Surrogate-model predictions

When the cubic KCl(110)/cubic PbTe(110) interface is calculated with ML-r2SCAN+rVV10, the work of separation (WoS) is 0.53 J m⁻².

We ran ML-r2SCAN+rVV10 on the TaN(10$\bar{1}$0) (P$\bar{6}$2m)/rhombohedral InF$_3$(01$\bar{1}$2) interface (remark: this method failed a lab check: work of separation) and found that its work of separation (WoS) is 2.81 J m⁻².

We ran ML-r2SCAN+rVV10 on the cubic Cu$_3$Au(100)/tetragonal Cr$_5$B$_3$(001) interface and found that its work of separation (WoS) is 4.54 J m⁻².

When the Ba(110)/BaO-ended BaTiO$_3$(001) interface is calculated with ML-r2SCAN+rVV10 (remark: this method failed a lab check: a work of adhesion's change between two substrates), the interfacial cleavage energy is 0.42 J m⁻².

When the tetragonal Nb$_4$O$_5$(100)/cubic CsBr(110) interface is calculated with ML-r2SCAN+rVV10 (remark: this method failed a lab check: work of separation), the work of separation (WoS) is 0.76 J m⁻².

We ran ML-r2SCAN+rVV10 on the cubic Ir$_2$P(100)/cubic CsAu(100) interface (remark: this method failed a lab check: work of separation) and found that its work of separation (WoS) is 1.55 J m⁻².

We ran ML-r2SCAN+rVV10 on the tetragonal TiAl$_3$(101)/rhombohedral Sr$_2$NI(10$\bar{1}$4) interface (remark: this method failed a lab check: work of separation) and found that its work of separation (WoS) is 1.36 J m⁻².

When the hexagonal SrIn$_2$P$_2$(0001)/rhombohedral RbLaO$_2$(0001) interface is calculated with ML-r2SCAN+rVV10, the work of separation (WoS) is 0.44 J m⁻².

We ran ML-r2SCAN+rVV10 on the cubic LaRh$_2$(111)/tetragonal FePd(101) interface and found that its work of separation (WoS) is 2.87 J m⁻².

When the hexagonal TaGe$_2$(0001)/orthorhombic ZnGeN$_2$(010) interface is calculated with ML-r2SCAN+rVV10 (remark: this method failed a lab check: work of separation), the work of separation (WoS) is 2.31 J m⁻².

We ran ML-r2SCAN+rVV10 on the tetragonal AgGaS$_2$(101)/tetragonal Sr$_2$ZnN$_2$(001) interface and found that its work of separation (WoS) is 0.68 J m⁻².

When the monoclinic Sr$_2$B$_2$O$_5$(001)/monoclinic Cu$_2$SiSe$_3$(010) interface is calculated with ML-r2SCAN+rVV10, the work of separation (WoS) is 1.14 J m⁻².

We ran ML-r2SCAN+rVV10 on the tetragonal NbGa$_3$(112)/hexagonal YSi$_2$(10$\bar{1}$0) interface and found that its work of separation (WoS) is 1.88 J m⁻².

When the cubic CoSi(100)/cubic TiC(100) interface is calculated with ML-r2SCAN+rVV10, the work of separation (WoS) is 3.36 J m⁻².

We ran ML-r2SCAN+rVV10 on Fm-3m PbSe(100) on I-4 BPO4(100) and found that its work of separation (WoS) is 0.29 J m⁻².

We ran ML-r2SCAN+rVV10 on TiN(001) on ZrC(001) (rock salt structure) (remark: this method has passed no lab check, and failed one on pairs that react) and found that its interfacial cleavage energy is 1.44 J m⁻².